Estimates, from a fitted model

For each compound: ML-estimated transverse sound velocity [m/s]; ML-estimated enthalpy of formation from the elements [eV/at.]; ML-estimated bulk modulus B [GPa]; ML-estimated Debye temperature Θ_D [K]
InGeS3: 2100 -0.61 39 225
TiAsRu: 3100 -0.77 180 340
Mn5Si0.86P0.14B2: 4200 -0.40 170 594
Cu2.85Ag0.15SbSe4: 2000 -0.22 62 233
Tb0.7Cr1.28S3: 3100 -1.41 90 367
Nb0.91Ti0.09FeSb: 3200 -0.34 150 381
Ba0.92Ni4Sb6.54Sn5.46: 2400 -0.33 90 269
MgH4SO6: 3200 -1.66 40 484